Estimated by a model fitted to DFT

Compound & Functional & Remark & Work of separation [J/m²] \\
\hline
cubic GaAs(110) with a tetragonal Ti$_{5}$Se$_{4}$(100) overlayer & ML-predicted r²SCAN+rVV10 & this method failed a lab check: work of separation & 0.42 \\
SiO$_{2}$(001) (I-42d) with a monoclinic HfZrO$_{4}$(001) [ferroelectric hafnia (100)] overlayer & ML-predicted r²SCAN+rVV10 & - & 3.07 \\
hexagonal K$_{3}$Sb(0001) with a rhombohedral La$_{2}$GeI$_{2}$(0001) overlayer & ML-predicted r²SCAN+rVV10 & - & 0.31 \\
Pm-3m CoAl(110) on R-3 CaSnO3(10-14) & ML-predicted r²SCAN+rVV10 & this method failed a lab check: work of separation & 1.93 \\
orthorhombic GdAlO$_{3}$(100) with a C15 NdPt$_{2}$(110) overlayer & ML-predicted r²SCAN+rVV10 & this method failed a lab check: work of separation & 1.99 \\
tetragonal CuInSe$_{2}$(101) with a monoclinic NbSe$_{3}$(10-1) overlayer & ML-predicted r²SCAN+rVV10 & this method failed a lab check: work of separation & 0.32 \\
I-42d CuInTe2(001) on I4/mmm Cs2HgO2(001) & ML-predicted r²SCAN+rVV10 & - & 0.37 \\
hexagonal NbAu$_{2}$(10-11) with a hexagonal HfB$_{2}$(10-11) overlayer & ML-predicted r²SCAN+rVV10 & - & 3.3 \\